Surrogate-model predictions for materials that may not exist.

At the ML-r2SCAN meta-GGA level, a-SiO2 with a Ti3Cu overlayer (remark: a learned potential made the glass) shows an ideal work of separation with unrelaxed surfaces of 2.71 J/m^2. At the ML-r2SCAN with HSE06 band edges level, a Li_Ca center in Ca2Al6O11 (Pnnm) (at the allowed chemical potentials that minimize its formation energy) (remark: further charges may be stable) shows a defect formation energy with EF halfway between the VBM and CBM of 0.34 eV. At the ML-r2SCAN meta-GGA level, Ba7Ag(BSe3)6 (P-1) shows a hole effective mass mh* of 3.2 m_0. At the ML-HSE06 hybrid DFT level, LiTiI4 (P2/m) shows an estimated Eg of 2.11 eV. According to ML-r2SCAN+rVV10, Be5H8Br2NCl3 (P2_12_12_1) has a formation enthalpy of -0.84 eV per atom. According to ML-HSE06 + spin-orbit coupling, the interface of AlxGa1−xAs (x = 0.25) with GaAs (substrate: In0.3125Ga0.6875As(001)) (remark: this method failed a lab check) has an Ec(GaAs) - Ec(Al0.25Ga0.75As) of -0.19 eV. At the ML-HSE06 + spin-orbit coupling level, Al0.4375Ga0.5625Sb/AlSb on ZnTe(001) (remark: this method failed a lab check) shows an Ev(Al0.4375Ga0.5625Sb) - Ev(AlSb) of 0.24 eV. At the ML-r2SCAN meta-GGA level, Hf3AlZn3In3 (Pca21) shows a modulus of rigidity (G) of 65 GPa.